Surrogate-model predictions

Crystal, Case, Method, Remark, "+2/+1 level, VBM-referenced [eV]"
monoclinic ZrO2, Fe_i-Mn_i complex, ML-estimated HSE06, shallow levels aren't counted, 3.21